Surrogate-model predictions

{"compound": "Ir(111) [Fm-3m] on RuGa2(001) [Fddd]", "method": "surrogate r2SCAN+rVV10", "remark": "this method failed a lab check: work of separation", "work of separation [J/m²]": 4.76}
{"compound": "Immm V3B4(112) on P213 FeSi(100)", "method": "surrogate r2SCAN+rVV10", "remark": "this method failed a lab check: work of separation", "work of separation [J/m²]": 4.32}
{"compound": "PdTe2(0001) [P-3m1] on NbSi2(0001) [P6222]", "method": "surrogate r2SCAN+rVV10", "work of separation [J/m²]": 1.59}
{"compound": "Pt(111) [Fm-3m] on Ta3B2(110) [P4/mbm]", "method": "surrogate r2SCAN+rVV10", "work of separation [J/m²]": 6.23}
{"compound": "P63/mmc Ta2GaC(0001) on P21/c Sr2B2O5(100)", "method": "surrogate r2SCAN+rVV10", "remark": "this method failed a lab check: work of separation", "work of separation [J/m²]": 1.16}
{"compound": "Ag(111) [Fm-3m] on PrMg2(111) [Fd-3m]", "method": "surrogate r2SCAN+rVV10", "work of separation [J/m²]": 1.83}
{"compound": "PtF4(100) [Fdd2] on TeO3(0001) [R-3c]", "method": "surrogate r2SCAN+rVV10", "work of separation [J/m²]": 1.11}
{"compound": "Li(111) [Im-3m] on Ca3SiO(110) [Pnma]", "method": "surrogate r2SCAN+rVV10", "remark": "this method failed a lab check: work of separation", "work of separation [J/m²]": 1.15}
{"compound": "Ce(111) in contact with Si-terminated W5Si3-type Mo5Si3(110)", "method": "surrogate r2SCAN+rVV10", "remark": "this method has passed no lab check, and failed one on pairs that react", "work of separation [J/m²]": 3.08}
{"compound": "Mo(110) [Im-3m] on Nb4O5(201) [P42/nmc]", "method": "surrogate r2SCAN+rVV10", "work of separation [J/m²]": 3.12}
{"compound": "NdSe(100) [Fm-3m] on Lu2Si2O7(110) [C2/m]", "method": "surrogate r2SCAN+rVV10", "remark": "this method failed a lab check: work of separation", "work of separation [J/m²]": 0.88}
{"compound": "Nd(0001) [P63/mmc] on K(111) [Im-3m]", "method": "surrogate r2SCAN+rVV10", "work of separation [J/m²]": 0.55}